Compound; Symmetry; Case; Method; Remark; Result
BaCo(PO₄)F; C2/m; -; ML-r2SCAN+U; without LO-TO splitting; highest phonon wavenumber at q = 0 (without LO–TO splitting) 1100 cm⁻¹
monolayer α-In2Se3 (tetrahedral In down) on NiTe2; -; -; ML-r2SCAN+rVV10 with HSE06 band edges; this method failed a lab check; Schottky barrier height for electrons 0.60 eV
Ni(001) on SnO2(100) (rutile structure); -; -; ML-r2SCAN+rVV10; this method failed a lab check; work of interfacial separation per unit area 2.21 J/m^2
amorphous Ti70Si15Ta15 oxynitride with 11% N; -; -; ML-r2SCAN+rVV10; a learned potential made the glass; elastic modulus (E) 119 GPa
La2O3; Amm2; -; ML-PBE0; -; static relative permittivity 25.3
Sr₂Ca₇B₂N₈; P4₂/n; -; ML-DFT (r2SCAN); -; E_f -1.10 eV atom⁻¹
AgBe₂AlTe₄; I4̄2m; Ag vacancy; ML-hybrid DFT (HSE06); further charges may be stable; (0/-) defect level above the top of the valence band 0.07 eV
NaTcO₂F₄; P4̄2₁m; -; ML-r2SCAN+rVV10; -; me* 25.2 m0